Estimates for ideal, clean interfaces

With surrogate r2SCAN+rVV10, we obtain for Gd2BiO2(101) with a PrCd(110) overlayer a W_sep of 1.65 J m-2. With surrogate r2SCAN+rVV10, we obtain for ZnCN2(110) with an Ir2P(100) overlayer (remark: this method failed a lab check: work of separation) a W_sep of 1.28 J m-2. With surrogate r2SCAN+rVV10, we obtain for cubic GaN(110) with a VIr3(110) overlayer (remark: this method failed a lab check: work of separation) a W_sep of 2.86 J m-2. Calculations on Co2MnSn(100) with a V(111) overlayer with surrogate r2SCAN+rVV10 yield a W_sep of 5.32 J m-2.